Output of a DFT surrogate for real and hypothetical materials.

We ran ML-r²SCAN+rVV10 on amorphous 49.5HfO2·40.7SrO·9.9Sc2O3 (remark: a learned potential made the glass) and found that its E is 96 GPa.

When Hf3GeO8 (P-1) is calculated with ML-r2SCAN meta-GGA, the average linear thermal expansion coefficient at 300 K is 6.3 ppm/K.

When SrMgInZn2 (Imm2) is calculated with ML-r2SCAN meta-GGA, the modulus of rigidity is 24.5 GPa.

When the (110) face of Y4MgGa12 (Im-3m) is calculated with ML-r2SCAN meta-GGA, the work function is 3.97 eV.

We ran ML-r2SCAN meta-GGA on Ti and Cr on each other's sites in Ti3CrC (P4/nmm) (charge: 0) and found that its swap energy ΔE_swap for two nearby atoms is 0.42 eV.

When Ca3SrSe4 (Pmmm) is calculated with ML-r2SCAN meta-GGA, the electronic part of the relative permittivity at the r²SCAN level is 4.94.

We ran ML-r2SCAN meta-GGA on NiNb on amorphous Al2O3 (remark: a learned potential made the glass) and found that its unrelaxed interfacial separation energy per unit area is 2.23 J/m2.

When amorphous In69Ta12S10Al9 oxide is calculated with ML-r²SCAN+rVV10 (remark: a learned potential made the glass), the density is 6.41 g/cm³.

We ran ML-r2SCAN meta-GGA on ZrCuNi3Pd8Rh2 (Fddd) and found that its ω_p is 3.56 eV.

We ran ML-r2SCAN meta-GGA on LuMg2Ag4SbPd8 (R3m) and found that its ω_p is 4.51 eV.

We ran ML-r²SCAN+rVV10 on amorphous 87MgO·10.2B2O3·2.8P2O5 (remark: a learned potential made the glass) and found that its density is 2.85 g/cm³.

When the (100) face of MgBe2H6 (P2_1/c) is calculated with ML-r²SCAN+rVV10, the surface energy per unit area is 0.27 J/m2.

We ran ML-r²SCAN+rVV10 with HSE06 band edges on Fm-3m NdN(100) on I-42d CuGaSe2(110) (remark: 4f levels left out) and found that its valence band offset of the film with respect to the substrate is -0.09 eV.

We ran ML-r2SCAN meta-GGA on LiMgInF6 (P312) (temperature: 300) and found that its κ_L (avg., isotopically pure, 300 K, r2SCAN-BTE) is 5.1 W m⁻¹ K⁻¹.

We ran ML-r2SCAN meta-GGA on TaPd2Zn (Fm-3m) and found that its E_form is -0.33 eV/atom.

We ran ML-r2SCAN meta-GGA on the (001) face of BaSmPaGe3O8 (P-1) (from the bulk band edges) (remark: 4f levels left out) and found that its IP is 5.02 eV.

When the (11-20) surface of Ba4HgCd4S9 (P3m1) is calculated with ML-r2SCAN meta-GGA, the IP is 4.96 eV.

When In0.9375Al0.0625As0.875Sb0.125/InAs0.125P0.875 on GaSb(001) is calculated with ML-HSE06 + spin-orbit coupling (remark: this method failed a lab check), the valence band offset of the first layer with respect to the second layer is 0.29 eV.

We ran ML-r2SCAN meta-GGA on Sn2AlPN4 (C2/c) and found that its bulk modulus B_0 is 115 GPa.

When Ca11ZrC24 (P2_1) is calculated with ML-r2SCAN meta-GGA, the modulus of rigidity is 32.3 GPa.

We ran ML-r²SCAN+U on Cs2MnGeO4 (Pmn21) (remark: without LO-TO splitting) and found that its top zone-centre optical mode is 776 cm⁻¹.

We ran ML-HSE06 + spin-orbit coupling on InAs0.25P0.75/In0.1875Al0.8125As0.8125Sb0.1875 on InP(110) (remark: this method failed a lab check) and found that its conduction band offset of the second layer with respect to the first layer is 0.69 eV.

When the interface between largely disordered NiPb and a-HfO2 is calculated with ML-r2SCAN meta-GGA (remark: a learned potential made the glass), the unrelaxed interfacial separation energy per unit area is 0.33 J/m2.

When the (111) face of TiCuGe (Fm-3m) is calculated with ML-RPBE, the RPBE adsorption energy of H is -0.33 eV.

We ran ML-r2SCAN meta-GGA on Sr4V2O9 (P-3c1) (at 300 K) and found that its monoisotopic lattice thermal conductivity is 1.16 W m⁻¹ K⁻¹.

We ran ML-r2SCAN meta-GGA on a-Y22Pd18Si8N52 (remark: a learned potential made the glass) and found that its formation energy relative to the pure elements is -0.96 eV/atom.

When the (110) face of K4Sb2FBrCl10 (Cmmm) is calculated with ML-r2SCAN meta-GGA, the surface energy per unit area is 0.08 J/m2.

We ran ML-HSE06 + spin-orbit coupling on the interface of AlxGa1−xAs (x = 0.8125) with InxGa1−xP (x = 0.6875) on a (001) GaP0.0625Sb0.9375 substrate (remark: this method failed a lab check) and found that its valence band offset of the first layer with respect to the second layer is 0.04 eV.

When the interface between crystalline Ni3TiN4 and a-Al2O3 is calculated with ML-r2SCAN meta-GGA (remark: a learned potential made the glass), the unrelaxed interfacial separation energy per unit area is 1.39 J/m2.

We ran ML-r²SCAN+rVV10 on Hg2H21C22O9F3 (P1) and found that its effective mass (holes) is 7.5 mₑ.

We ran an ML model of a dielectric-dependent hybrid + spin-orbit coupling on the interface of KxNa1−xTaO3 (x = 0.5) with CaSnO3 on a (001) SrTiO3 substrate (remark: this method failed a lab check) and found that its conduction band offset of the second layer with respect to the first layer is 0.67 eV.

When a dilute Bi solute in Pd (Fm-3m) is calculated with ML-r2SCAN meta-GGA, the solution enthalpy referenced to the pure solute element is -0.96 eV.